Rough figures, taken from calculations and perturbed at random.

Applied to the vacancy–F complex (v$_\text{Zn}$–F$_\text{O}$) in ZnO (zinc monoxide), approximate HSE06 hybrid DFT gives the transition level below conduction band (0/-1) as about 1.9 eV.
This section concerns C on O's site next to C on O's site in HfO2 (Pca21) (remark: the host may rearrange around C_O–C_O(+6); C_O–C_O(+6) may not be converged; C_O–C_O(+4) may not be converged; a level of C_O–C_O may be missing), whose transition level below conduction band (+6/+4) in approximate HSE06 hybrid DFT is 4.3 eV.
In the case of the N–In complex (N$_\text{Ge}$–In$_\text{Ge}$) in Ge (germanium), the transition level below conduction band (0/-1) from approximate HSE06 hybrid DFT is about 0.24 eV.
Approximate HSE06 hybrid DFT predicts the transition level below conduction band (-3/-4) for the Hf–C complex (Hf$_\text{Al}$–C$_\text{Al}$) in α-aluminum(III) oxide (remark: C_Al–Hf_Al(-3) has rearranged away from the named sites; the host may rearrange around C_Al–Hf_Al(-3); C_Al–Hf_Al(-4) can rearrange into a lower defect; C_Al–Hf_Al(-4) has rearranged away from the named sites; the host may rearrange around C_Al–Hf_Al(-4); C_Al–Hf_Al(-4) may not be converged) to be about 1.66 eV.
The approximate HSE06 hybrid DFT transition level below conduction band (0/-2) for the Y–F complex (Y$_\text{Zr}$–F$_\text{O}$) in ordered Hf$_{0.5}$Zr$_{0.5}$O$_2$ (Pc, ordered alloy structure) is about -0.4 eV.
The transition level below conduction band (+1/0) for the S–Mg complex (S$_\text{C}$–Mg$_\text{C}$) in C (carbon) (Fd$\bar{3}$m), according to approximate HSE06 hybrid DFT, is about 4.3 eV.
The approximate HSE06 hybrid DFT functional places the transition level below conduction band (+4/+2) for the Sn–N complex (Sn$_\text{Hf}$–N$_\text{O}$) in monoclinic hafnium(IV) oxide at about 4.47 eV.
Within approximate HSE06 hybrid DFT, the transition level below conduction band (0/-1) for the Si–vacancy pair (v$_\text{Ge}$–Si$_\text{Ge}$) in Ge (germanium) comes to about 0.65 eV.
Note that the approximate HSE06 hybrid DFT transition level below conduction band (-2/-3) for the Ti–Mg complex (Ti$_\text{Hf}$–Mg$_\text{Hf}$) in ferroelectric orthorhombic hafnium(IV) oxide is about 1.86 eV.
The value we adopt for the approximate HSE06 hybrid DFT transition level below conduction band (0/-1) of the O–S complex (O$_\text{i}$–S$_\text{C}$) in 4H-carborundum (remark: at or just beyond a band edge in HSE06) is about 0.08 eV.
Based on approximate HSE06 hybrid DFT, the transition level below conduction band (+2/+1) for the O–As complex (O$_\text{C}$–As$_\text{C}$) in C (carbon) (Fd$\bar{3}$m) is estimated at about 5.08 eV.
The short answer is that the approximate HSE06 hybrid DFT transition level below conduction band (-1/-2) for the vacancy–Al complex (v$_\text{Ga}$–Al$_\text{Ga}$) in β-gallium sesquioxide (remark: the host may rearrange around Al_Ga–v_Ga(-2); Al_Ga–v_Ga can rearrange into a lower defect) is 2.05 eV.
Based on approximate HSE06 hybrid DFT, the transition level below conduction band (+1/-1) for Si on La's site next to Y on La's site in hexagonal La2O3 (P-3m1) (remark: Si_La–Y_La(-1) has rearranged away from the named sites; the host may rearrange around Si_La–Y_La(-1)) is estimated at 0.7 eV.
The approximate HSE06 hybrid DFT prediction for the transition level below conduction band (0/-1) of the P–P complex (P$_\text{S}$–P$_\text{S}$) in molybdenite (moly disulfide) (P6$_3$/mmc) (remark: P_S–P_S(0) has its parts in two layers; P_S–P_S(-1) has its parts in two layers) is 1.04 eV.
